Estimates, from a fitted model

# ML-estimated Debye temperature [K]; ML-estimated highest optical mode frequency [cm⁻¹]
ErSb2Pd | 217, 180
Nb2Gd3Si5C2 | 400, 620
V3Pd14Sm2 [No. 166] | 300, 240
MgPd0.25Au0.75Ge | 237, 270
MgSi0.7Ge0.3P2 | 419, 490
Pb1.8Sb0.2Pd | 162, 150
Re3Ce2Ge5 | 268, 290
strontium scandate | 582, 670
ScGePd2 | 264, 220
Ga5RhLa | 337, 250
Cu12Ga4Tl3Ho5 | 262, 220
Zn2LaRb2As2P3 | 249, 340
B1.1Ir0.3Rh0.7 | 418, 680
MgSb3Sn2 | 218, 200
CrNbHo | 222, 260
Pb3Ga2Cs | 130, 160